Estimated by a model fitted to DFT

- bixbyite Sc2O3, Ta_i diffusion, q = +2: estimated r²SCAN migration barrier 2.32 eV
- wurtzite ZnO, Ti_i diffusion, q = +2: surrogate r²SCAN migration barrier 1 eV
- zinc-blende ZnTe, He_i diffusion, q = 0: ML-predicted r²SCAN migration barrier 0.71 eV
- β-Ga2O3, N_i diffusion, q = -3: ML-r²SCAN migration barrier 1.52 eV
- rock-salt MgO, Cl_i diffusion, q = -1: ML-r²SCAN migration barrier 1.48 eV
- 3C-SiC, vacancy-mediated Na diffusion on the Si sublattice, q = +1: estimated r²SCAN migration barrier 5.19 eV
- ordered zinc-blende SiGe, interstitial vanadium diffusion, q = +1: estimated r²SCAN migration barrier 1.11 eV
- ordered zinc-blende InGaAs2, vacancy-mediated F diffusion on the As sublattice, q = +1: ML-estimated HSE migration barrier 2.39 eV
- wurtzite BeO, vacancy-mediated I diffusion on the O sublattice, q = +3: estimated r²SCAN migration barrier 3.52 eV
- rock-salt ZrN, vacancy-mediated vanadium diffusion on the N sublattice: surrogate r²SCAN migration barrier 3.74 eV
- α-quartz SiO2, vacancy-mediated As diffusion on the O sublattice, q = +1: estimated r²SCAN migration barrier 3.85 eV
- BAs (F-43m), vanadium migration by the interstitial mechanism, zinc-blende, charge +3: surrogate r²SCAN migration barrier 2.33 eV